Estimates from a network trained on simulations for real and hypothetical materials

[ML-r²SCAN] Ta₄SnC₂Sb (space group P6̄m2): elastic constant C13 = 152 GPa
[ML-r²SCAN] Dy₃AuAl₃Sn₂ (space group P6̄2m): elastic constant C13 = 57 GPa
[ML-r²SCAN] Ca₇W₃O₂ (space group Cmmm): elastic constant C13 = 35 GPa
[ML-r²SCAN] SrYAg (space group C2/m): elastic constant C13 = 20 GPa